Values estimated by a neural network (not simulated directly).

a-Si-Sc-Y-O (cation ratio Si:Sc:Y = 45:28:27) by ML-DFT-r2SCAN (remark: a learned potential made the glass) => energy of formation (E_form) -3.37 eV atom⁻¹